# ML estimates for materials that may not exist (not calculations)

Calculations on Y3Sc3In2 (Pmmm) with ML-r2SCAN yield an absorption cross section per unit volume of a small sphere in water from 400 to 700 nm of 23.5 μm²/μm³.

Calculations on Sc3Ge2 (I4/mcm) with ML-r2SCAN yield a volume per atom of 20.2 Å^3/atom.